## orthorhombic SrSnS₃ in No. 62, substitutional Mg impurity at the Sn site (MgSn)
ML-hybrid DFT (HSE06) results
remark: further charges may be stable
(0/-1) acceptor level above the valence band: 0.3 eV